Estimated by a model fitted to DFT

Calculations on the Al_Hf-O_i pair in monoclinic HfO2 with ML-HSE06 yield an energy lowering upon pairing, Al_Hf(-1) + O_i(0) → Al_Hf–O_i(-1) of 0.63 eV.

With estimated HSE06, we obtain for P substituting for N as a nearest neighbour of one Ag atom in place of a host Ga atom in alpha-GaN a binding energy (positive if they attract) (Ag_Ga(+1) + P_N(+1) → Ag_Ga–P_N(+2)) of 1.91 eV.

With ML-HSE06, we obtain for the Ag_Al-In_Al pair in α-Al2O3 a binding energy (positive if they attract) (Ag_Al(+1) + In_Al(0) → Ag_Al–In_Al(+1)) of 0.18 eV.

Calculations on substitutional B on the Zr sublattice paired with a Sr atom occupying a Zr site in monoclinic ZrO2 with ML-HSE06 yield a pair binding energy for a Fermi level at mid-gap of 0.55 eV.

Calculations on a H atom at an interstitial site beside Ti replacing a C atom in zinc-blende SiC with estimated HSE06 yield a fixed-charge binding energy (q = +2) of 0.56 eV.

With estimated HSE06, we obtain for the 1NN complex of one Ga atom in an interstitial position with La substituting for Ga in β-Ga2O3 a defect-pair binding energy for La_Ga(0) + Ga_i(+3) → La_Ga–Ga_i(+3) of 0.37 eV.

With ML-estimated HSE06, we obtain for the In_Si-Zr_Si complex in β-Si3N4 a complex binding energy for total charge -2 of -0.54 eV.